Estimated by a model fitted to DFT

ML-r2SCAN+rVV10 run on Ca(100) [Fm3̄m]/ZrTe(101̄0) [P6̄m2] stack finished: work per unit area to separate the interface into two free surfaces = 1.46 J/m^2
ML-r2SCAN+rVV10 run on Cmcm CaAg(010) on I4/mmm Y2BiO2(101) finished: work per unit area to separate the interface into two free surfaces = 1.4 J/m^2
ML-r2SCAN+rVV10 run on LaMg₃(111) [Fm3̄m]/CoGa₃(111) [P4₂/mnm] stack finished: work per unit area to separate the interface into two free surfaces = 2.64 J/m^2
ML-r2SCAN+rVV10 run on Pm-3m Fe4N(110) on F-43m GaP(110) (remark: this method failed a lab check: work of separation) finished: work per unit area to separate the interface into two free surfaces = 2.64 J/m^2
ML-r2SCAN+rVV10 run on RbDyO₂(101̄4) [R3̄m]/CuInSe₂(101) [I4̄2d] stack finished: work per unit area to separate the interface into two free surfaces = 0.56 J/m^2
ML-r2SCAN+rVV10 run on TiH₂(112) [I4/mmm]/Bi₂Te₃(0001) [R3̄m] stack (remark: this method failed a lab check: work of separation) finished: work per unit area to separate the interface into two free surfaces = 0.86 J/m^2
ML-r2SCAN+rVV10 run on SnF₃(100) [Fm3̄m]/SrZrO₃(100) [Pm3̄m] stack finished: work per unit area to separate the interface into two free surfaces = 1.65 J/m^2
ML-r2SCAN+rVV10 run on Pm-3m Cu3Au(100) on I4/mmm NbPd3(001) finished: work per unit area to separate the interface into two free surfaces = 4.69 J/m^2
ML-r2SCAN+rVV10 run on Hf(0001) [P6₃/mmc]/Zr₂Ni(101) [I4/mcm] stack finished: work per unit area to separate the interface into two free surfaces = 3.41 J/m^2
ML-r2SCAN+rVV10 run on W(100) [Im3̄m]/Pb(111) [Fm3̄m] stack finished: work per unit area to separate the interface into two free surfaces = 2.79 J/m^2
ML-r2SCAN+rVV10 run on NaI(100) [Fm3̄m]/AuBr(001) [P4₂/ncm] stack finished: work per unit area to separate the interface into two free surfaces = 0.17 J/m^2
ML-r2SCAN+rVV10 run on Ti₃O(0001) [P3̄1c]/TiGe₂(001) [Fddd] stack finished: work per unit area to separate the interface into two free surfaces = 4.43 J/m^2
ML-r2SCAN+rVV10 run on P63/mmc NbSe2(0001) on P-62m TaN(10-11) finished: work per unit area to separate the interface into two free surfaces = 1.26 J/m^2
ML-r2SCAN+rVV10 run on TaRu(111) [P4/mmm]/Rb₂CaH₄(001) [I4/mmm] stack (remark: this method failed a lab check: work of separation) finished: work per unit area to separate the interface into two free surfaces = 0.95 J/m^2
ML-r2SCAN+rVV10 run on P63/mmc Tb(0001) on I-4 Zr3Te(101) finished: work per unit area to separate the interface into two free surfaces = 2.32 J/m^2
ML-r2SCAN+rVV10 run on TaGe₂(101̄0) [P6₂22]/ScGe₂(010) [Cmcm] stack finished: work per unit area to separate the interface into two free surfaces = 2.61 J/m^2
ML-r2SCAN+rVV10 run on YB₆(111) [Pm3̄m]/PrB₆(111) [Pm3̄m] stack finished: work per unit area to separate the interface into two free surfaces = 2.22 J/m^2
ML-r2SCAN+rVV10 run on Zr₂Si(001) [I4/mcm]/Mn₂Au(001) [I4/mmm] stack finished: work per unit area to separate the interface into two free surfaces = 3.43 J/m^2
ML-r2SCAN+rVV10 run on TiAl-terminated Ti₃AlN(001) (antiperovskite structure) covered by Al(001) (remark: this method has passed no lab check, and failed one on pairs that react) finished: reversible work per unit area to separate the interface into two free surfaces = 2.46 J/m^2
ML-r2SCAN+rVV10 run on ScSi(111) [Cmcm]/C(100) [Fd3̄m] stack (remark: this method failed a lab check: work of separation) finished: work per unit area to separate the interface into two free surfaces = 3.54 J/m^2
ML-r2SCAN+rVV10 run on P6/mmm NbB2(10-11) on Fd-3m MgCu2(110) finished: work per unit area to separate the interface into two free surfaces = 2.64 J/m^2
ML-r2SCAN+rVV10 run on W₂C(010) [Pbcn]/AgGaSe₂(101) [I4̄2d] stack (remark: this method failed a lab check: work of separation) finished: work per unit area to separate the interface into two free surfaces = 2.43 J/m^2
ML-r2SCAN+rVV10 run on Im-3m Na(110) on Fm-3m BaF2(111) (remark: this method failed a lab check: work of separation) finished: work per unit area to separate the interface into two free surfaces = 0.27 J/m^2
ML-r2SCAN+rVV10 run on AgScO₂(0001) [R3̄m]/SrCuAs(112̄0) [P6₃/mmc] stack finished: work per unit area to separate the interface into two free surfaces = 2.16 J/m^2